This document contains no calculations or measurements, only machine-learned estimates of what each named method would give. Some random noise has been added.

The association energy (energy released on pairing, with all species neutral) for the nearest-neighbour pair of the Hf-on-Si substitution and an extra H atom between lattice sites in Si (Fd-3m), according to ML-estimated HSE06, is 0.9 eV.
System: substitutional F on the Ge site and W occupying one Si site on neighbouring sites in SiGe, ordered as zinc blende (the real alloy is random); functional: ML-estimated HSE06; pair dissociation energy (energy needed to split the neutral pair into isolated neutral defects): 3.0 eV.
We report the ML-estimated HSE06 neutral-pair binding energy (positive when the pair is more stable than its separate neutral parts) for a substitutional Cd atom and the Fe_i defect in adjacent positions in the silicon lattice as 1.83 eV.
Question: For the vacancy-dopant cluster GaAs3V in germanium (remark: all defects neutral), what is the cumulative binding energy in ML-estimated HSE06? Answer: about 5.3 eV.
For reference, the ML-estimated HSE06 association energy (energy released on pairing, with all species neutral) for a defect pair in Si with Se substituting for Si next to the Ta-on-Si substitution is 1.60 eV.
This section concerns the Sb3GeV complex in Si, whose total neutral-cluster binding energy in ML-estimated HSE06 is 4.98 eV.
Within ML-estimated HSE06, the total cluster binding energy for the SiS3V complex in germanium (remark: all defects neutral) comes to about 6.39 eV.
The pair binding energy (neutral charge states, negative if unbound) obtained with ML-estimated HSE06 for one Zr atom in an interstitial position in the first coordination shell of a substitutional C atom in silicon is 0.3 eV.
Based on ML-estimated HSE06, the neutral-pair binding energy for substitutional La on the Si site directly beside B substituting for Si in Si (Fd-3m) is estimated at about 1.1 eV.
For the nearest-neighbour configuration of a single F interstitial and the F interstitial in SiGe (F-43m), the pairing energy (isolated neutral defects minus neutral pair, positive if bound) at the ML-estimated HSE06 level of theory is about 0.8 eV.
If you need the pair stabilization energy (energy saved by combining two neutral defects into a neutral complex) for an extra N atom between lattice sites immediately neighbouring substitutional Sn on the Si site in SiGe, ordered as zinc blende (the real alloy is random), ML-estimated HSE06 gives about 0.21 eV.
Density functional theory with ML-estimated HSE06 puts the association energy (energy released on pairing, with all species neutral) for interstitial B as a nearest neighbour of the Cr_Si substitutional defect in SiGe at about 2.71 eV.
